These calculated values have been blurred a little, so none is exact.

The approximate r2SCAN with HSE06 band edges number for the hole Schottky barrier of the Cu3Se2/Ge (100) interface (remark: this method failed its lab check) is -0.08 eV.
The approximate r2SCAN with HSE06 band edges functional places the hole Schottky barrier for the NbB/InGaP2 (001) interface (remark: this method failed its lab check) at about 1.1 eV.
Based on approximate r2SCAN with HSE06 band edges, the hole Schottky barrier for MgMn on amorphous Al2O3 (remark: a learned potential made the glass; doubtful) is estimated at 4.7 eV.
The short answer is that the approximate r2SCAN with hybrid band edges valence band offset (barrier for holes from GaN into Zr0.9Ta0.1O2.05) for the amorphous Zr0.9Ta0.1O2.05/GaN insulator-semiconductor interface (remark: a learned potential made the glass) is about 1.1 eV.
Going by approximate r2SCAN+rVV10 with HSE06 band edges, the hole Schottky barrier for the orthorhombic V3B4 (112)/trigonal CaMg2Bi2 (0001) interface (remark: this method failed a lab check: a barrier's change between two metals on one substrate) should be -0.06 eV.
Method: approximate r2SCAN with HSE06 band edges; property: hole Schottky barrier; structure: the Hf2Ga3/3C-SiC (100) interface (remark: this method failed its lab check); value: 2.08 eV.
The hole Schottky barrier that approximate r2SCAN with HSE06 band edges assigns to Pt3Ni on amorphous HfO2 (remark: a learned potential made the glass; doubtful) is about 2.5 eV.
Method: approximate r2SCAN with hybrid band edges; property: valence band offset (barrier for holes from GaN into Ta0.8Nd0.2O2.3); structure: the amorphous Ta0.8Nd0.2O2.3/GaN insulator-semiconductor interface (remark: a learned potential made the glass; 4f levels left out); value: about 1.31 eV.
Approximate r2SCAN with HSE06 band edges puts the hole Schottky barrier for the FeGe/AlGaAs2 (001) interface (remark: this method failed a lab check: a barrier's change between two contacts on one III–V crystal; this method failed a lab check: a barrier's change between two nitrides or other such compounds on Si or Ge) at about 0.2 eV.
For the hole Schottky barrier for the GdSi/Si (100) interface, with Ti segregation (remark: this method failed its lab check; 4f levels left out), the approximate r2SCAN with HSE06 band edges value is about 0.55 eV.
For the hole Schottky barrier for the B1 NdTe (100)/cubic SrO (100) interface (remark: this method failed a lab check: a barrier's change between two metals on one substrate; 4f levels left out), the approximate r2SCAN+rVV10 with HSE06 band edges value is 3.67 eV.
Approximate r2SCAN with HSE06 band edges hole Schottky barrier for the Os/BP (110) interface (remark: this method failed a lab check: a barrier's change between two contacts on one III–V crystal; this method failed a lab check: a barrier's change between two nitrides or other such compounds on Si or Ge): about 0.8 eV.
For reference, the approximate r2SCAN with hybrid band edges valence band offset (barrier for holes from WSe2 into Sm2O3) for the amorphous Sm2O3/1L-WSe2 insulator-semiconductor interface (remark: a learned potential made the glass; this method failed its lab check; 4f levels left out) is about 0.87 eV.
At the approximate r2SCAN with HSE06 band edges level, the hole Schottky barrier for the CoGa3/Cd2SeTe (001) interface (remark: this method failed its lab check) is 1.16 eV.
